Estimates for ideal, clean interfaces

I4/mmm La2BiO2(103) on F-43m ZnSe(110) by ML-predicted r2SCAN+rVV10 (remark: this method failed a lab check: work of separation) -> work of separation W_sep 0.65 J/m²
indium bismuthide (001)/RbSmS2(0001) junction by ML-predicted r2SCAN+rVV10 (remark: this method failed a lab check: work of separation) -> work of separation W_sep 0.21 J/m²
Pm-3m BaNbO3(111) on P-3m1 PtSe2(0001) by ML-predicted r2SCAN+rVV10 -> work of separation W_sep 1.88 J/m²
palladium tetrafluoride (100)/ditellurium pentoxide (10-1) junction by ML-predicted r2SCAN+rVV10 -> work of separation W_sep 0.92 J/m²
palladium silicide (11-21)/IrGe(011) junction by ML-predicted r2SCAN+rVV10 -> work of separation W_sep 2.71 J/m²
YPt3(111)/V3Sn(100) junction by ML-predicted r2SCAN+rVV10 -> work of separation W_sep 3.65 J/m²
hexagonal molybdenum ditelluride (0001)/thallium hexachloroplatinate (111) junction by ML-predicted r2SCAN+rVV10 -> work of separation W_sep 0.36 J/m²
C2/c Cu6Sn5(001) on R-3m CdCN2(01-12) by ML-predicted r2SCAN+rVV10 (remark: this method failed a lab check: work of separation) -> work of separation W_sep 0.82 J/m²
copper germanium telluride (121)/cubic cadmium selenide (110) junction by ML-predicted r2SCAN+rVV10 (remark: this method failed a lab check: work of separation) -> work of separation W_sep 0.45 J/m²
Pm-3n V3Sb(111) on P63/mmc MoSe2(0001) by ML-predicted r2SCAN+rVV10 (remark: this method failed a lab check: work of separation) -> work of separation W_sep 1.23 J/m²
Imm2 Cu2SnTe3(010) on I4/mmm Ba2PbO4(001) by ML-predicted r2SCAN+rVV10 (remark: this method failed a lab check: work of separation) -> work of separation W_sep 0.62 J/m²
palladium(001)/TiO2-terminated barium titanate (001) stack by ML-predicted r2SCAN+rVV10 (remark: this method failed a lab check: a work of adhesion's change between two substrates) -> work of separation W_sep 1.54 J/m²
zirconium digermanide (010)/fcc cobalt(111) junction by ML-predicted r2SCAN+rVV10 -> work of separation W_sep 3.66 J/m²
strontium indate (100)/tin diselenide (0001) junction by ML-predicted r2SCAN+rVV10 -> work of separation W_sep 0.38 J/m²
FeNi3(110)/mercuric fluoride (111) junction by ML-predicted r2SCAN+rVV10 (remark: this method failed a lab check: work of separation) -> work of separation W_sep 2.57 J/m²
scandium diboride (11-20)/strontium zinc oxide (001) junction by ML-predicted r2SCAN+rVV10 (remark: this method failed a lab check: work of separation) -> work of separation W_sep 2 J/m²
Fd-3m MgAl2O4(110) on Ia-3 La2O3(110) by ML-predicted r2SCAN+rVV10 -> work of separation W_sep 1.51 J/m²
holmium nitride (100)/lithium bromide (100) junction by ML-predicted r2SCAN+rVV10 -> work of separation W_sep 0.4 J/m²
titanium monosilicide (210)/BiGaO3(100) junction by ML-predicted r2SCAN+rVV10 (remark: this method failed a lab check: work of separation) -> work of separation W_sep 1.9 J/m²
barium selenide (100)/Ca3AsN(100) junction by ML-predicted r2SCAN+rVV10 -> work of separation W_sep 0.5 J/m²
Rh(001) on Al-ended Ti2AlN(0001) (211 MAX structure) by ML-predicted r2SCAN+rVV10 (remark: this method has passed no lab check, and failed one on pairs that react) -> work of separation W_sep 5.55 J/m²
diiron boride (001)/potassium hexachloroplatinate (100) junction by ML-predicted r2SCAN+rVV10 (remark: this method failed a lab check: work of separation) -> work of separation W_sep 0.44 J/m²
cobalt(0001)/Y-terminated yttrium diboride (0001) stack by ML-predicted r2SCAN+rVV10 (remark: this method has passed no lab check, and failed one on pairs that react) -> work of separation W_sep 3.37 J/m²
Fm-3m ThSe(100) on P4/nmm TaMoN(001) by ML-predicted r2SCAN+rVV10 -> work of separation W_sep 1.52 J/m²